La3Au7Si4 in C2/m was studied in ML-r2SCAN meta-GGA, where its ε″ (interband, 0.75 eV) equals 37. Ca6AlMo3O14 in C2 was studied in ML-r2SCAN+U, where its elastic modulus c11 equals 242 GPa. Within ML-r2SCAN, of the electrons alone, at long wavelengths, gallium vanadate (GaVO4) in Pa-3 is found to have an index of refraction (n) of 1.8. Within ML-r2SCAN meta-GGA, Mg2BiAl in P4/mmm is found to have an elastic modulus c33 of 73 GPa.